{"compound": "monoclinic Ba₂(SeO₃)(SeO₄)", "space_group": "Cm", "system": "at 300 K", "method": "ML-r2SCAN", "lattice thermal diffusivity [mm²/s]": 0.60}
{"compound": "PbVO2(AsO4)", "space_group": "P21/c", "method": "ML-r2SCAN+SOC", "conduction spin splitting coefficient α [eV Å]": 0.0000}